Surrogate-model predictions for known or invented materials (not calculations).

| crystal | symmetry | method | remark | top zone-centre optical mode [cm⁻¹] |
|---|---|---|---|---|
| LaAuO3 | P21/m | ML-r2SCAN | without LO-TO splitting | 641 |